ML estimates (not simulated directly):

formula & theory & electron barrier [eV] \\
\hline
TiN(001) on SnO2(110) (rutile structure) & ML-r²SCAN+rVV10 with HSE06 band edges & -0.60 \\